Formula  Space group  Case  Method  Remark  Result
NdB3Rh46C15  Pca21  -  ML-r2SCAN  -  B0 264 GPa
CaTiWO6  #149  (0001) surface plane  ML-r2SCAN+U  -  ionization potential (IP) 5.92 eV
IrAuB  #63  -  ML-r2SCAN  -  estimated band gap 0.00 eV
NaCa3Sc4N8  #166  neutral vacancy on the nitrogen sublattice, nitrogen chemical potential at its upper limit  ML-r2SCAN  -  defect formation enthalpy ΔHf -0.59 eV
Na(110)/GaS(0001) interface  -  -  ML-r2SCAN+rVV10 with HSE06 band edges  this method failed a lab check  Schottky barrier to the conduction band 0.21 eV
amorphous As46Se54  -  -  ML-HSE06  a learned potential made the glass  estimated gap without tail states 2.14 eV
P4/nmm ThOS(001) on C2/m In2Si2O7(110)  -  -  ML-r2SCAN+rVV10  this method failed a lab check  work per unit area to separate the interface into two free surfaces 0.90 J m-2
Fm-3m Au(100) on Amm2 La4O4Se3(010)  -  -  ML-r2SCAN+rVV10  this method failed a lab check  work per unit area to separate the interface into two free surfaces 1.07 J m-2